Estimates for ideal, clean interfaces

Nb(110) on B2O3(01−11) (trigonal boria structure) by ML-predicted r²SCAN+rVV10 (remark: this method failed a lab check: a work of adhesion's change between two substrates) -> ideal work of separation 0.98 J m-2
Ag₂O₃(010) grown on TlInSe₂(110) by ML-predicted r²SCAN+rVV10 -> ideal work of separation 1.9 J m-2
Ru₅Si₃(100) grown on SrSn(001) by ML-predicted r²SCAN+rVV10 -> ideal work of separation 2.27 J m-2
LaRh(010) grown on Ca₂Si(001) by ML-predicted r²SCAN+rVV10 (remark: this method failed a lab check: work of separation) -> ideal work of separation 1.16 J m-2
Ni(001) deposited on Si₃N₄(0001) (α-silicon nitride type) by ML-predicted r²SCAN+rVV10 (remark: this method failed its lab check) -> ideal work of separation 2.96 J m-2
Ir(111) deposited on FeSi-structured RhSi(001) by ML-predicted r²SCAN+rVV10 (remark: this method has passed no lab check, and failed one on pairs that react) -> ideal work of separation 3.67 J m-2
Im-3m K(110) on Pbcn AlTaO4(010) by ML-predicted r²SCAN+rVV10 (remark: this method failed a lab check: work of separation) -> ideal work of separation 0.7 J m-2
LaZn₅(101̄0) grown on RbO(011) by ML-predicted r²SCAN+rVV10 (remark: this method failed a lab check: work of separation) -> ideal work of separation 0.49 J m-2
V₂AlC(101̄0) grown on PbSe(100) by ML-predicted r²SCAN+rVV10 (remark: this method failed a lab check: work of separation) -> ideal work of separation 1.03 J m-2
SnF₄(001) grown on Cu₃VSe₄(100) by ML-predicted r²SCAN+rVV10 -> ideal work of separation 0.47 J m-2
Pd₂Si(101̄0) grown on RuO₂(100) by ML-predicted r²SCAN+rVV10 -> ideal work of separation 2.26 J m-2
I-4 BAsO4(100) on P212121 Ag2GeO3(001) by ML-predicted r²SCAN+rVV10 -> ideal work of separation 1.61 J m-2
NdMg₂(100) grown on MgCl₂(0001) by ML-predicted r²SCAN+rVV10 (remark: this method failed a lab check: work of separation) -> ideal work of separation 0.27 J m-2
HfN(100) grown on Rh(100) by ML-predicted r²SCAN+rVV10 -> ideal work of separation 3.98 J m-2
Nd₂O₃(0001) grown on monoclinic BiVO₄(111̄) by ML-predicted r²SCAN+rVV10 -> ideal work of separation 0.99 J m-2
C2/m Ga4GeO8(20-1) on Fm-3m CaSe(100) by ML-predicted r²SCAN+rVV10 -> ideal work of separation 0.52 J m-2
Cmcm Nb2B3(010) on P4/nmm ZrSiSe(001) by ML-predicted r²SCAN+rVV10 -> ideal work of separation 2 J m-2
Fm-3m CdO(100) on P21/c Ag2SiS3(001) by ML-predicted r²SCAN+rVV10 -> ideal work of separation 0.55 J m-2
Mg(0001) deposited on N-terminated TaN(101̄2) (tungsten carbide type) by ML-predicted r²SCAN+rVV10 (remark: this method has passed no lab check, and failed one on pairs that react) -> ideal work of separation 2.3 J m-2
Ti₆O(0001) grown on ε-GaSe(0001) by ML-predicted r²SCAN+rVV10 (remark: this method failed a lab check: work of separation) -> ideal work of separation 2.11 J m-2
P-62m CaP(10-10) on C2/c Ta2O5(100) by ML-predicted r²SCAN+rVV10 -> ideal work of separation 1.43 J m-2
Hf₅Si₃(101̄0) grown on Hf₅Te₄(110) by ML-predicted r²SCAN+rVV10 -> ideal work of separation 2.31 J m-2
I-42m Cu2ZnSiTe4(110) on Imma BaPbO3(001) by ML-predicted r²SCAN+rVV10 -> ideal work of separation 1.17 J m-2
F-43m GaP(111)B on I-42d CuPN2(100) by ML-predicted r²SCAN+rVV10 -> ideal work of separation 1.99 J m-2